Surrogate-model predictions for materials that may not exist (not simulated directly).

Ca6MgCu13Ni3Sn12 (space group Fmm2) / ML-r²SCAN / shear modulus: 35.1 GPa